| compound | symmetry | case | method | remark | E_vac − E_VBM [eV] |
|---|---|---|---|---|---|
| monoclinic Ge7O4N2 | P2_1, monoclinic | (12-2) surface | ML-r²SCAN | - | 5.16 |
| rhombohedral InWP3O12 | R-3, rhombohedral | (01-12) surface | ML-r²SCAN | - | 8.31 |
| monoclinic TiLa2ZnO6 | P2_1/c, monoclinic | (111) surface | ML-r²SCAN+rVV10 | - | 6.09 |
| cubic ThCaO3 | Pm-3m, cubic | (110) surface | ML-r²SCAN | - | 5.18 |
| orthorhombic HfZn4N4 | Pnnm, orthorhombic | (013) surface | ML-r²SCAN | - | 4.37 |
| monoclinic ScB3O6 | C2/c, monoclinic | (10-1) surface | ML-r²SCAN | - | 7.41 |
| Ba2Sr3CaTe6 | C2/m | (11-2) surface | ML-r²SCAN+rVV10 | - | 4.65 |
| monoclinic Si15O8N14 | Cc, monoclinic | (010) surface | ML-r²SCAN | - | 6.03 |
| orthorhombic BaCs2Cl4 | Pbam, orthorhombic | (110) surface | ML-r²SCAN | - | 6.07 |
| trigonal In2NaPS2 | P-3m1, trigonal | (01-12) surface | ML-r²SCAN+rVV10 | - | 5.25 |
| tetragonal LiSe2 | I-42d, tetragonal | (001) surface | ML-r²SCAN | - | 5.24 |
| tetragonal AlCdAgTe3 | I-42d, tetragonal | (110) surface | ML-r²SCAN | - | 5.53 |
| tetragonal PmInCdTe4 | I-4, tetragonal | (100) surface | ML-r²SCAN | 4f levels left out | 5.68 |
| CsRbGa2Se3O | P2/c | (001) surface | ML-r²SCAN | - | 4.30 |
| orthorhombic MoVCsF6 | Imma, orthorhombic | (011) surface | ML-r²SCAN | - | 2.83 |
| HgMgTe2 | I-42d | (001) surface | ML-r²SCAN | - | 5.77 |